Estimated by a model fitted to DFT

{"formula": "SiC", "sg": "P63mc", "case": "+2 state of interstitial Zr, 4H", "xc": "ML-r2SCAN", "migration enthalpy [eV]": 2.25}
{"formula": "monoclinic HfO2", "case": "As atom occupying a Hf site next to a Ta atom occupying a Hf site", "xc": "surrogate HSE06", "remark": "shallow levels aren't counted", "0/-2 ionization level above the VBM [eV]": 4.6}
{"formula": "ZrO2", "case": "-2 state of C(i), tetragonal", "xc": "ML-predicted r2SCAN", "migration barrier [eV]": 1.65}
{"formula": "β-Ga2O3", "case": "substitutional Fe on the Ga site as a nearest neighbour of the Mn interstitial", "xc": "estimated HSE06", "remark": "shallow levels aren't counted", "+3/+2 thermodynamic level (from VBM) [eV]": 1.14}
{"formula": "bixbyite In2O3", "sg": "Ia-3", "case": "As in place of one In atom next to a Cr_i interstitial", "xc": "ML-HSE06", "remark": "shallow levels aren't counted", "(+5/+4) level measured from the valence band maximum [eV]": 0.85}
{"formula": "InGaZnO4", "sg": "P2/m", "case": "nearest-neighbor pair of a Fe_Ga substitution and an Al atom occupying an In site, an ordered alloy", "xc": "ML-HSE06", "binding energy evaluated at the valence band's top [eV]": 0.01}
{"formula": "molybdenite (MoS2)", "sg": "P63/mmc", "case": "single Al atom replacing Mo and a single W atom replacing Mo on neighbouring sites", "xc": "estimated HSE06", "energy released by the reaction Al_Mo(-2) + W_Mo(0) → Al_Mo–W_Mo(-2) [eV]": -0.09}
{"formula": "theta-Al2O3", "case": "Ba at a site normally held by Al directly beside the Ge-on-Al substitution", "xc": "ML-estimated HSE06", "remark": "shallow levels aren't counted", "0/-2 charge-state transition energy above the VBM [eV]": 5.59}
{"formula": "diamond cubic Si", "sg": "Fd-3m", "case": "first-neighbour pair formed by an extra C atom between lattice sites and Pd substituting for Si", "xc": "ML-HSE06", "stabilization energy of the pair in Pd_Si(0) + C_i(0) → Pd_Si–C_i(0) [eV]": 1.6}
{"formula": "wurtzite GaN", "case": "Zr_Ga-Ga_i pair", "xc": "estimated HSE06", "equilibrium binding energy at the valence band's top [eV]": -0.98}
{"formula": "Hf0.5Zr0.5O2 in hafnia's polar orthorhombic form, with Hf and Zr in alternate (001) planes", "case": "Ca-on-Zr substitution directly beside La on the Hf sublattice", "xc": "ML-HSE06", "complex binding energy for total charge 0 [eV]": 0.64}
{"formula": "TiO2", "sg": "P42/mnm", "case": "F in interstitial configuration carrying total charge +1, rutile", "xc": "ML-HSE06", "migration energy [eV]": 1.94}
{"formula": "2H-WSe2", "sg": "P63/mmc", "case": "Ca on W's site next to Sr on W's site", "xc": "ML-predicted HSE06", "remark": "shallow levels aren't counted", "energy of the 0/-1 transition above the valence band top [eV]": 0.76}
{"formula": "cubic BN", "case": "complex of Cl replacing a N atom and a Cl_N substitution", "xc": "ML-predicted HSE06", "binding energy (positive if they attract) (between neutral defects) [eV]": 0.75}
{"formula": "bulk 2H-WS2", "case": "N substituting for S as a nearest neighbour of the Cd-on-W substitution", "xc": "ML-predicted HSE06", "remark": "shallow levels aren't counted", "0/-1 thermodynamic level (from VBM) [eV]": 0.26}
{"formula": "zinc-blende InP", "case": "Ga on the P site next to a Si_In substitution", "xc": "estimated HSE06", "remark": "shallow levels aren't counted", "+1/0 level relative to the VBM [eV]": 0.56}